Estimates from a network trained on simulations for real and hypothetical materials (not simulated directly).

We ran ML-r²SCAN+rVV10 on P6/mmm BaAg5(0001) on Pbcn BiVO4(001) (remark: this method failed a lab check) and found that its work of separation is 1.04 J/m².